Bi4Mn3ScO12 (space group C2), Mn_Sc–Sc_Mn double antisite, charge: 0 by ML-r²SCAN+U => energy to exchange two nearby atoms 0.36 eV